A fitted model's guesses (not calculations)

A neutral Cu vacancy (VCu) in trigonal Cu2SnTe3 (P321, No. 150) (under copper-rich conditions) was studied in ML-r2SCAN+rVV10, where its E_f equals 0.1 eV. A (100) slab of tetragonal Sr2BaWO6 (P-421m, No. 113) was studied in ML-DFT-r2SCAN, where its ionization potential (IP) equals 5.3 eV. rhombohedral CoSi64 (R-3m, No. 166) was studied in ML-DFT-r2SCAN, where its clamped-ion permittivity ε∞ computed with the r2SCAN functional equals 13. Within ML-r2SCAN with HSE06 band edges, Y on Ge's site in Y3InGeSe7 (P63) (in the growth that favours it most) (remark: further charges may be stable) is found to have a ΔHf (EF = E_VBM + Eg/2) of 1.8 eV.